1. MgHgO2 [Cm]: ML-r²SCAN minimum lattice thermal conductivity 0.694 W/(m K)
2. La3Zn4PdPt6 [R-3m]: ML-r²SCAN (remark: probably metallic, and in good metals electrons carry most of the heat) minimum lattice thermal conductivity 0.574 W/(m K)
3. Zr4CoIr3 [I4/mmm]: ML-r²SCAN (remark: probably metallic, and in good metals electrons carry most of the heat) minimum lattice thermal conductivity 0.739 W/(m K)
4. Sc2MgCu4Ru [Cm]: ML-r²SCAN (remark: probably metallic, and in good metals electrons carry most of the heat) minimum lattice thermal conductivity 0.90 W/(m K)